A machine-learned model estimated all of the following values to approximate the stated functional; they are not calculations or measurements. Some random noise has been added.

If ML-estimated HSE06 is used for interstitial Hf next to interstitial Mo in theta-Al2O3 (C2/m), the resulting Eb (neutral pair from neutral constituents, isolated defects minus complex) is about 1.7 eV.
Using ML-estimated r2SCAN+rVV10, we find that the work of separation for LiF(110) (rock salt structure) coated with Ni(001), with an amount of H equivalent to 0.41 ML at the boundary (remark: this method failed a lab check: a work of adhesion's change between two substrates) is 0.7 J/m^2.
[ML-estimated HSE06] The E_b (> 0 is attractive) for neutral pair from neutral constituents for the Si–Pt complex (Si_Zn–Pt_i) in zinc-blende ZnS (No. 216) is 1.8 eV.
The ML-estimated r²SCAN result for the segregation energy (dopant energy at the best interface site minus that inside the semiconductor) of the Ag_i defect at the plane of contact between Li and Ge(111) (remark: an idealized interface) is about -2.3 eV.
Q: What is the ML-estimated r²SCAN bulk-to-interface segregation energy for Sn on Si(111) with one Zn atom in place of a host Si atom at the interface (remark: an idealized interface)? A: -1.0 eV.
What does ML-estimated r2SCAN+rVV10 give for the work of separation of a film of In(101) on LaGaO$_{3}$(120) (orthorhombic perovskite structure) with 8.8 Al atoms per square nanometre at the interface (remark: this method failed a lab check: a work of adhesion's change between two substrates)? about 1.3 J/m^2.
